Predictions of a model fitted to DFT for possibly hypothetical materials:

## non-crystalline Ti0.4Ta0.31La0.15Zr0.14Ox
ML-r2SCAN+rVV10 results
remark: a learned potential made the glass
ρ: 5.98 g/cm3

## non-crystalline aluminum hafnium lanthanum oxynitride (Al0.62Hf0.24La0.14O1.323N0.198)
ML-r2SCAN+rVV10 results
remark: a learned potential made the glass
ρ: 5.49 g/cm3

## non-crystalline Si0.57Al0.2Ni0.15W0.08
ML-r²SCAN results
remark: a learned potential made the glass
ρ: 5.10 g/cm3

## non-crystalline Hf0.52Se0.4In0.08
ML-r2SCAN+rVV10 results
remark: a learned potential made the glass
ρ: 10.46 g/cm3

## non-crystalline Hf0.76Si0.15Al0.09Ox
ML-r2SCAN+rVV10 results
remark: a learned potential made the glass
ρ: 7.96 g/cm3

## non-crystalline Ge0.51Se0.32Si0.17
ML-r2SCAN+rVV10 results
remark: a learned potential made the glass
ρ: 4.49 g/cm3

## amorphous Hf60Sn26Si7Zr7 oxide
ML-r2SCAN+rVV10 results
remark: a learned potential made the glass
ρ: 7.92 g/cm3

## amorphous As oxynitride with 11% N
ML-r2SCAN+rVV10 results
remark: a learned potential made the glass
ρ: 4.18 g/cm3

## amorphous Fe68Nb12Si11B9
ML-r²SCAN results
remark: a learned potential made the glass
ρ: 7.33 g/cm3

## a-Zr0.8B0.14Hf0.06
ML-r²SCAN results
remark: a learned potential made the glass
ρ: 6.81 g/cm3

## non-crystalline Zr0.62Mg0.19Ta0.1Hf0.09Ox
ML-r2SCAN+rVV10 results
remark: a learned potential made the glass
ρ: 5.93 g/cm3

## non-crystalline Se0.51Ge0.19As0.16In0.14
ML-r2SCAN+rVV10 results
remark: a learned potential made the glass
ρ: 4.93 g/cm3